Task: estimate the ML-r2SCAN result for Rb2MgZnF6 (space group P21/c, #14).
Answer: electron effective mass 0.52 m₀

Q: What does an ML model of the study of adsorption in HSE06 (starting from r2SCAN's structures) give for the (11-20) surface of KBaLiH4 (space group P3m1)?
A: The E_ads of CO (HSE06) is -0.34 eV.

Q: What does ML-r2SCAN give for a (110) slab of HfZr3Au2 (space group P4mm, #99)?
A: The work function is 3.90 eV.

Q: What does ML-r2SCAN give for a neutral V(Ac) center in La2Ac2RuTl2 (space group C2/m, #12) (Ac-rich chemical potentials)?
A: The formation energy is 2.34 eV.